Rough figures, taken from calculations and perturbed at random

Compound & Symmetry & System & Method & Remark & Result \\
\hline
monoclinic ZrO2 & P21/c & Hf on Zr's site next to interstitial F & approximate HSE06 & Hf_Zr–F_i can rearrange into a lower defect; F_i can rearrange into a lower defect & binding energy (positive if they attract) (Hf_Zr(0) + F_i(-1) → Hf_Zr–F_i(-1)) -0.06 eV \\
monoclinic hafnium oxide & - & (Sc$_{Hf}$ + Lu$_{Hf}$) complex & approximate HSE06 & - & binding energy (positive if they attract) (Lu_Hf(0) + Sc_Hf(0) → Lu_Hf–Sc_Hf(0)) 0.56 eV \\
alpha-quartz SiO2 & P3221 & As on Si's site next to Mg on Si's site & approximate HSE06 & As_Si–Mg_Si(-3) has rearranged away from the named sites; the host may rearrange around As_Si–Mg_Si(-3); As_Si–Mg_Si(-3) may not be converged & binding energy (positive if they attract) (As_Si(-1) + Mg_Si(-2) → As_Si–Mg_Si(-3)) -1.51 eV \\
wurtzite GaN & P63mc & As on N's site next to As on N's site & approximate HSE06 & - & binding energy (positive if they attract) (As_N(+1) + As_N(+1) → As_N–As_N(+2)) 1.54 eV \\
β-silicon nitride & - & (V$_{N}$ + Ge$_{Si}$) complex & approximate HSE06 & - & binding energy (positive if they attract) (Fermi level at the valence band's top) 0.24 eV \\
2H-molybdenum disulfide & - & (H$_{i}$ + Nb$_{Mo}$) complex & approximate HSE06 & - & binding energy (positive if they attract) (Nb_Mo(-1) + H_i(+1) → Nb_Mo–H_i(0)) 0.63 eV \\
germanium (Ge) & - & (Si$_{Ge}$ + In$_{Ge}$) complex & approximate HSE06 & - & binding energy (positive if they attract) (Fermi level at the valence band's top) -0.19 eV \\
silicon (Si) & - & (Si$_{i}$ + As$_{Si}$) complex & approximate HSE06 & As_Si–Si_i(-1) has rearranged away from the named sites & binding energy (positive if they attract) (As_Si(+1) + Si_i(-1) + e⁻ → As_Si–Si_i(-1)) 1.1 eV \\